Estimated by a model fitted to DFT

When Cd on the Y sublattice adjacent to W occupying one Y site in bixbyite Y2O3 is calculated with ML-estimated HSE06 (remark: shallow levels aren't counted), the +2/+1 level below the conduction band minimum is 3.04 eV.
When a complex of substitutional Sr on the Al sublattice and a Zr_Al substitution in 2H-AlN is calculated with surrogate HSE06 (remark: shallow levels aren't counted), the CBM-referenced depth of ε(0/-1) is 0.55 eV.